Estimates for ideal, clean interfaces

I4/m Ti5Se4(100) on Fd-3m ZnGa2O4(110); ML-estimated r2SCAN+rVV10 (remark: this method failed a lab check: work of separation); W_sep 1.28 J/m^2
Lu(0001) on top of BaZrO3(100); ML-estimated r2SCAN+rVV10 (remark: this method failed a lab check: work of separation); W_sep 1.93 J/m^2
Pm-3n Nb3Au(100) on R-3m SrSn2As2(0001); ML-estimated r2SCAN+rVV10; W_sep 2.08 J/m^2
ε-GaSe(0001) on top of GaS(0001); ML-estimated r2SCAN+rVV10; W_sep 0.27 J/m^2
Pt(100) on top of MgSiAs2(101); ML-estimated r2SCAN+rVV10 (remark: this method failed a lab check: work of separation); W_sep 3.12 J/m^2
SrHfO3(010) on top of Li3TaO4(001); ML-estimated r2SCAN+rVV10; W_sep 2.43 J/m^2
Au(111) on top of ZrSi(001); ML-estimated r2SCAN+rVV10; W_sep 2.74 J/m^2
V(110)–ZnWO4(010) (wolframite structure) interface; ML-estimated r2SCAN+rVV10 (remark: this method failed a lab check: a work of adhesion's change between two substrates); W_sep 2.7 J/m^2
LaMg2(111) on top of Dy(0001); ML-estimated r2SCAN+rVV10; W_sep 1.96 J/m^2
F-43m BP(110) on P3121 BeF2(10-10); ML-estimated r2SCAN+rVV10; W_sep 1.15 J/m^2
Bi2Te3(0001) on top of ZrCl2(0001); ML-estimated r2SCAN+rVV10; W_sep 0.22 J/m^2
Al3Sc(111) on BaF2(111) (fluorite structure); ML-estimated r2SCAN+rVV10 (remark: this method failed a lab check: a work of adhesion's change between two substrates); W_sep 0.55 J/m^2
Re(0001)–Si-terminated W5Si3(110) (W5Si3 structure) interface; ML-estimated r2SCAN+rVV10 (remark: this method has passed no lab check, and failed one on pairs that react); W_sep 4.28 J/m^2
P4/mbm V3B2(100) on Pnnm RuP2(101); ML-estimated r2SCAN+rVV10 (remark: this method failed a lab check: work of separation); W_sep 4.64 J/m^2
VP(10-10) on top of RuB2(100); ML-estimated r2SCAN+rVV10; W_sep 2.73 J/m^2
Ca(001)–Sr-terminated SrHfO3(010) (orthorhombic perovskite structure) interface; ML-estimated r2SCAN+rVV10 (remark: this method failed a lab check: a work of adhesion's change between two substrates); W_sep 0.62 J/m^2
Hf(0001) on top of CoAl2O4(111); ML-estimated r2SCAN+rVV10 (remark: this method failed a lab check: work of separation); W_sep 2.68 J/m^2
Pm-3m Sc3InN(100) on P4/nmm HfSiS(001); ML-estimated r2SCAN+rVV10; W_sep 1.39 J/m^2
NiB(010) on top of ScAs(100); ML-estimated r2SCAN+rVV10; W_sep 1.55 J/m^2
VTc(110) on top of YAlO3(100); ML-estimated r2SCAN+rVV10 (remark: this method failed a lab check: work of separation); W_sep 2.19 J/m^2
Na(110) on Al-ended AlB2(0001) (aluminium diboride structure); ML-estimated r2SCAN+rVV10 (remark: this method has passed no lab check, and failed one on pairs that react); W_sep 0.95 J/m^2
NbP(001) on top of Y2Si2O7(110); ML-estimated r2SCAN+rVV10 (remark: this method failed a lab check: work of separation); W_sep 2.03 J/m^2
AlGaN2(110) [wurtzite (10-10)] on top of hexagonal MoTe2(0001); ML-estimated r2SCAN+rVV10; W_sep 0.49 J/m^2
Cs2SnCl6(100) on top of SbI3(10-11); ML-estimated r2SCAN+rVV10; W_sep 0.19 J/m^2